Predictions of a model fitted to DFT for real and hypothetical materials.

monoclinic AlInAu₆ (space group C2/m)
functional: ML-r2SCAN
elastic constant (C12): 117 GPa

P63/mmc Ta3AlC2(0001) on Pnma Ru2Ge(001)
functional: ML-r2SCAN+rVV10
contact potential: 0.42 eV

orthorhombic Fe₄Mn₄O₃F₁₉(001) (space group Amm2)
functional: ML-r2SCAN+U
tensile surface stress averaged over directions: 0.37 N/m

Y2Ir2InP (space group P4mm)
functional: ML-r2SCAN
mean interband ε2 from 800 to 2500 nm: 23.2

triclinic Au₆Pt₄Pd₁₅Cs₂ (space group P1̄)
functional: ML-r2SCAN
interband ε2 (1.5 eV): 25.8

monoclinic CeRb₂Cl₈ (space group C2/m)
functional: ML-r2SCAN+rVV10 shifted to the HSE06 gap
onset of direct absorption at 10 per μm: 3.51 eV

tetragonal Ga₄RaGeSb₂O₁₄ (space group I4/m)
functional: ML-r2SCAN
distance to the next valence band: 0.028 eV

monoclinic CdCu₂GeSe₂S₂ (space group C2), Si(Ge), in the growth limit that most favours this defect
functional: ML-r2SCAN with HSE06 band edges
remark: further charges may be stable
formation energy with Fermi level at valence band top (charge 0): 0.17 eV